Compound	Symmetry	Case	Functional	Remark	Result
Cd₃BeTe₄	I-42m	H at an interstitial site, in the growth environment that most promotes this defect	ML-r²SCAN+rVV10 with HSE06 band edges	further charges may be stable	energy of defect formation with the Fermi level at the gap centre 1.96 eV
P2₁ Te₂O₅(001)/Pnma LaLuO₃(111) heterointerface	-	-	ML-r²SCAN+rVV10 with HSE06 band edges	-	valence band discontinuity ΔEv (positive if higher in the film) -0.81 eV
PdBi₂/GaN(0001) stack	-	-	ML-r²SCAN with HSE06 band edges	this method failed a lab check	n-SBH 0.71 eV
Hf₄LaN₄(110) surface	I4/m	-	ML-DFT-r2SCAN	-	WF 2.39 eV
Rh₃Cr₇	C2/m	-	ML-r²SCAN, quasi-harmonic to first order	-	r2SCAN-calculated average linear thermal expansivity at T = 300 K 10.7 ppm/°C
Na₂Al₂Mo₃TeO₁₆	P6₃mc	-	ML-DFT-r2SCAN	-	bulk modulus B0 73 GPa
C15H10Br2ClHgN3O	P-1	-	ML-r²SCAN+rVV10	-	electron effective mass 4.8 m_e
film of I4₁/amd Mo₂N(101) on R-3m RbDyO₂(10-11)	-	-	ML-r²SCAN+rVV10	this method failed a lab check	work of separation per unit area 1.38 J m⁻²
PbHfO₃/SrSnO₃ heterojunction, (001) orientation, at the in-plane lattice constant of AgTa₀.₂₅Nb₀.₇₅O₃	-	-	an ML model of a dielectric-dependent hybrid + SOC	this method failed a lab check	conduction band discontinuity ΔEc (positive if higher in the second layer) -0.18 eV
Sr₆Zn₃Bi₂Ge₂Se₁₆	I2₁3	-	ML-r²SCAN+rVV10	-	formation energy from the elements -1.29 eV per atom
LiTa(PO₄)₂	C2/m	-	ML-DFT-r2SCAN	-	estimated electronic band gap 3.60 eV
BaPt₂Ge₂	C2/m	-	ML-DFT-r2SCAN	-	bulk modulus B0 72 GPa